Learned estimates of DFT results for possibly hypothetical materials (not calculations).

CaFe5 in Cmcm, #63 by ML-r2SCAN => saturation magnetic polarisation Js 1.69 T
Ba3P2O8(0001) (R-3m) grown on SrNiF6(11-20) (R-3m) by ML-r2SCAN+rVV10 with HSE06 band edges => conduction band discontinuity ΔEc (positive if higher in the film) 5.3 eV
YZrAu4Zn2 in P4/mmm by ML-r2SCAN => ħω_p (intraband, unscreened) 5.5 eV
AlRhAsO6 in P-31c, #163 by ML-r2SCAN => bulk modulus −V(∂P/∂V) 215 GPa